Machine-learning estimates for real and hypothetical materials (not calculations):

| formula | method | VBO (LaGaO₃ relative to CuGaS₂) [eV] |
|---|---|---|
| Pnma LaGaO3(100) on I-42d CuGaS2(110) | ML-r2SCAN+rVV10 with HSE06 band edges | -2.90 |